Surrogate-model predictions

Compound; Theory; Remark; W_sep [J/m2]
Fm-3m Rb2Se(111) on R-3c Al2O3(0001); ML-predicted r²SCAN+rVV10; -; 0.97
Ti(0001) in contact with Ti-terminated 211 MAX-type Ti2AlC(0001); ML-predicted r²SCAN+rVV10; this method has passed no lab check, and failed one on pairs that react; 4.25
BaNb4O6(100) (P4/mmm)/RhTe(10-10) (P63/mmc) stack; ML-predicted r²SCAN+rVV10; -; 1.39
I41/amd Sn(110) on Pbca ZnAs(001); ML-predicted r²SCAN+rVV10; this method failed a lab check: work of separation; 0.88